Calculated results with some random noise added

| Crystal | Space group | Case | Method | Remark | Result |
|---|---|---|---|---|---|
| C | Fd-3m | Al on C's site next to Mg on C's site | approximate hybrid DFT (HSE06) | - | binding energy Eb (energy released on pairing) for Al_{C}′ + Mg_{C}^{•} → (Al_{C}–Mg_{C})^{×} 3.93 eV |
| Ge | - | substitutional sulfur neighboring substitutional silicon (S_{Ge}–Si_{Ge}) | approximate hybrid DFT (HSE06) | - | binding energy Eb (energy released on pairing) for S_{Ge}^{•} + Si_{Ge}^{×} → (S_{Ge}–Si_{Ge})^{•} -0.17 eV |
| SiGe | F-43m | Sn migration by the interstitial mechanism, ordered zinc-blende, charge 0 | approximate DFT (r2SCAN) | - | 3D migration barrier 1.47 eV |
| α-Al2O3 | - | fluorine-for-oxygen substitution neighboring a titanium-for-aluminum substitution (F_{O}–Ti_{Al}) | approximate hybrid DFT (HSE06) | - | binding energy Eb (energy released on pairing) for neutral pair from neutral constituents 2.25 eV |
| BN | F-43m | Mg on B's site next to interstitial H | approximate hybrid DFT (HSE06) | - | binding energy Eb (energy released on pairing) for Mg_{B}′ + H_{i}′ → (Mg_{B}–H_{i})′′ -0.2 eV |
| o-HfO2 | Pca2_1 | oxygen divacancy (V_{O}–V_{O}) | approximate hybrid DFT (HSE06) | - | (+/2+) charge transition level above the VBM 4.38 eV |
| alpha-quartz SiO2 | P3_221 | boron-for-silicon substitution neighboring a hafnium-for-silicon substitution (B_{Si}–Hf_{Si}) | approximate hybrid DFT (HSE06) | - | binding energy Eb (energy released on pairing) for B_{Si}^{×} + Hf_{Si}^{×} → (B_{Si}–Hf_{Si})^{×} 0.65 eV |
| 4H-SiC | P63mc | S on C's site next to a vacancy of C | approximate hybrid DFT (HSE06) | - | binding energy Eb (energy released on pairing) for S_{C}^{•} + V_{C}′ → (S_{C}–V_{C})^{×} 3.24 eV |
| diamond cubic Si | Fd-3m | Al on Si's site next to Se on Si's site | approximate hybrid DFT (HSE06) | - | binding energy Eb (energy released on pairing) for Al_{Si}′ + Se_{Si}^{•} → (Al_{Si}–Se_{Si})^{×} 1.1 eV |
| β-Ga2O3 | C2/m | Ge on Ga's site next to S on O's site | approximate hybrid DFT (HSE06) | - | binding energy Eb (energy released on pairing) for neutral pair from neutral constituents -0.61 eV |
| Au | Fm-3m | Ti migration by the vacancy mechanism, fcc, on Au's site, paired with a vacancy of Au | approximate DFT (r2SCAN) | - | 3D migration barrier 0.67 eV |
| beta-Si3N4 | P6_3/m | hafnium-for-silicon substitution neighboring a hafnium-for-silicon substitution (Hf_{Si}–Hf_{Si}) | approximate hybrid DFT (HSE06) | - | binding energy Eb (energy released on pairing) for Hf_{Si}^{×} + Hf_{Si}^{×} → (Hf_{Si}–Hf_{Si})^{×} -0.31 eV |
| ZrSiO4 | I41/amd | Co migration by the interstitial mechanism, zircon-type, charge +3 | approximate DFT (r2SCAN) | At the highest saddle the closed shell isn't the lowest electronic state; If the spin changes on the way, to 4 unpaired electrons, the barrier in r2SCAN could be as low as 1.07 eV; If the spin changes on the way, to 4 unpaired electrons, the barrier in HSE06 could be as low as 0.86 eV; If the spin changes on the way, to 2 unpaired electrons, the barrier in r2SCAN in the smaller cell could be as low as 1.23 eV | migration energy along [0 0 1] 1.96 eV |
| CdTe | - | silver-for-cadmium substitution neighboring a vacancy on the cadmium sublattice (Ag_{Cd}–V_{Cd}) | approximate hybrid DFT (HSE06) | Ag_Cd–v_Cd can rearrange into a lower defect | (2-/-) charge transition level below the CBM 0.75 eV |
| AlN | - | magnesium-for-aluminum substitution neighboring a vacancy on the nitrogen sublattice (Mg_{Al}–V_{N}) | approximate hybrid DFT (HSE06) | - | binding energy Eb (energy released on pairing) for Mg_{Al}′ + V_{N}^{•••} → (Mg_{Al}–V_{N})^{••} 2.16 eV |
| 2H-WS2 | - | carbon-for-sulfur substitution neighboring a molybdenum-for-tungsten substitution (C_{S}–Mo_{W}) | approximate hybrid DFT (HSE06) | - | (2-/-) charge transition level above the VBM 1.14 eV |
| zinc-blende GaSb | F-43m | Ga vacancy | approximate hybrid DFT (HSE06) | - | (2-/-) charge transition level above the VBM 0.8 eV |
| rutile TiO2 | P42/mnm | Al on Ti's site next to Nb on Ti's site | approximate hybrid DFT (HSE06) | sensitive to the host's soft mode | binding energy Eb (energy released on pairing) for Al_{Ti}^{×} + Nb_{Ti}^{•} → (Al_{Ti}–Nb_{Ti})^{•} 0.05 eV |
| In2O3 | Ia-3 | interstitial tantalum (Ta_{i}) diffusion, bixbyite, +5 charge state | approximate DFT (r2SCAN) | In r2SCAN a form with the displaced host atom further from the guest, or the host further rearranged, lies up to 1.2 eV below the lowest compact form | 3D migration barrier 1.96 eV |
| quartz-type GeO2 | - | nitrogen-for-oxygen substitution neighboring an yttrium-for-germanium substitution (N_{O}–Y_{Ge}) | approximate hybrid DFT (HSE06) | N_O–Y_Ge can rearrange into a lower defect; the host may rearrange around N_O–Y_Ge(+1); Y_Ge can rearrange into a lower defect | binding energy Eb (energy released on pairing) for N_{O}^{•} + Y_{Ge}^{×} → (N_{O}–Y_{Ge})^{•} 2.65 eV |
| InP | F-43m | Sb migration by the interstitial mechanism, zinc-blende, charge +3 | approximate DFT (r2SCAN) | - | 3D migration barrier 0.24 eV |
| MgO | - | aluminum-for-magnesium substitution neighboring a fluorine-for-oxygen substitution (Al_{Mg}–F_{O}) | approximate hybrid DFT (HSE06) | - | binding energy Eb (energy released on pairing) for Fermi energy at the conduction band edge 0.7 eV |
| BeO | P63mc | Zr migration by the interstitial mechanism, wurtzite, charge +2 | approximate hybrid DFT (HSE06) | If the spin changes on the way, to 2 unpaired electrons, the barrier in r2SCAN could be as low as 1.98 eV | migration energy in the (0 0 1) plane 2.19 eV |
| GaN | - | calcium-for-gallium substitution neighboring a cadmium-for-gallium substitution (Ca_{Ga}–Cd_{Ga}) | approximate hybrid DFT (HSE06) | - | binding energy Eb (energy released on pairing) for Ca_{Ga}^{×} + Cd_{Ga}′ → (Ca_{Ga}–Cd_{Ga})′ 0.47 eV |